# A fitted model's guesses (not calculations)

IrRe3 (space group P42/mmc), (211) surface by ML-r2SCAN meta-GGA → vacuum work function 4.9 eV
BeSiB2As4 (space group I-4) by ML-r2SCAN and r2SCAN+rVV10 → optical permittivity ε_opt 10
MgZr(BO3)2 (space group R-3) by ML-r2SCAN, quasi-harmonic to first order → r²SCAN orientation-averaged coefficient of linear thermal expansion at room temperature 6 ×10⁻⁶ K⁻¹
phosphorus (P) (space group P-1), substitutional Te by ML-HSE06 hybrid DFT (remark: further charges may be stable) → acceptor level (0/−) above Ev 1.8 eV
Ga4GeS7 (space group Pc) by ML-r2SCAN meta-GGA → CBM effective mass 0.5 m_e
VRh3/AlGaSb2 (110) Schottky junction by ML-r2SCAN meta-GGA → interfacial energy 0.1 J/m^2
Sc2GeO4 (space group Fd-3m), Ba atom occupying a Sc lattice site by ML-r2SCAN+rVV10 with HSE06 band edges (remark: further charges may be stable) → acceptor level (0/−) above Ev 0.5 eV
ZrPt3/O-terminated diamond (110) Schottky junction by ML-r2SCAN meta-GGA → interfacial energy 0.9 J/m^2
Li3In3Si10Sn2Sb4 (space group I-43d) by ML-r2SCAN meta-GGA → effective mass of holes 0.4 m_e
Pm-3m ErMg(100) on Pna21 CdP2(100) by ML-r2SCAN+rVV10 (remark: this method failed a lab check) → work of separation (WoS) 2.3 J/m^2
amorphous ZrO2 with a Ru3Sn overlayer by ML-r2SCAN meta-GGA (remark: a learned potential made the glass; this method failed a lab check) → effective work function of the metal on the dielectric 4.4 eV
SrUZrS6 (space group P-31c) by ML-r2SCAN+rVV10 → CBM effective mass 18 m_e